These calculated values have been blurred a little, so none is exact

Formula & Symmetry & System & Method & Migration energy (in all three dimensions) [eV] \\
\hline
TiC & Fm-3m & N on C moving with a neighbouring V_C, rock-salt & approximate r2SCAN & 3.51 \\